Estimated by a model fitted to DFT

[ML-estimated r2SCAN+rVV10] tetragonal Mo5Ge3(100) on top of cubic V3Ge(100): work of separation (WoS) = 3.61 J m⁻²
[ML-estimated r2SCAN+rVV10] P63/mcm Zr5Si3(0001) on P-3m1 Pr2O2Se(0001) (remark: this method failed a lab check: work of separation): work of separation (WoS) = 1.85 J m⁻²
[ML-estimated r2SCAN+rVV10] tetragonal W2B(001) on top of cubic CeO2(110) (remark: this method failed a lab check: work of separation): work of separation (WoS) = 2.73 J m⁻²
[ML-estimated r2SCAN+rVV10] cubic ThN(111) on top of orthorhombic Nb3B4(001): work of separation (WoS) = 3.38 J m⁻²
[ML-estimated r2SCAN+rVV10] bcc Na(110) on top of cubic Ti2C(100): work of separation (WoS) = 1 J m⁻²
[ML-estimated r2SCAN+rVV10] Fm-3m NiSi2(111) on Cmc21 BaZnF4(010) (remark: this method failed a lab check: work of separation): work of separation (WoS) = 0.42 J m⁻²
[ML-estimated r2SCAN+rVV10] rhombohedral MgPdF6(01-12) on top of monoclinic HfSe3(001): work of separation (WoS) = 0.31 J m⁻²
[ML-estimated r2SCAN+rVV10] cubic YPd3(110) on top of tetragonal TiAl(001): work of separation (WoS) = 4.58 J m⁻²
[ML-estimated r2SCAN+rVV10] tetragonal AlInP2(100) [zincblende (110)] on top of tetragonal ThOS(001): work of separation (WoS) = 0.92 J m⁻²
[ML-estimated r2SCAN+rVV10] Zr(0001) on MgB2(10−11) (aluminium diboride structure) (remark: this method has passed no lab check, and failed one on pairs that react): interfacial cleavage energy = 3.93 J m⁻²
[ML-estimated r2SCAN+rVV10] I4/mcm Zr2Ni(110) on P6/mmm ZrB2(0001): work of separation (WoS) = 7.36 J m⁻²
[ML-estimated r2SCAN+rVV10] cubic CoSi2(110) on top of cubic LaS(100): work of separation (WoS) = 1.92 J m⁻²
[ML-estimated r2SCAN+rVV10] L12 VIr3(100) on top of cubic SrHg(100): work of separation (WoS) = 3.32 J m⁻²
[ML-estimated r2SCAN+rVV10] monoclinic Co2Al9(011) on top of fcc Au(100): work of separation (WoS) = 3.12 J m⁻²
[ML-estimated r2SCAN+rVV10] hexagonal AlB2(10-11) on top of hexagonal Li3P(10-10) (remark: this method failed a lab check: work of separation): work of separation (WoS) = 0.82 J m⁻²
[ML-estimated r2SCAN+rVV10] Al3Sc(111) on NiSi(210) (remark: this method has passed no lab check, and failed one on pairs that react): interfacial cleavage energy = 2.65 J m⁻²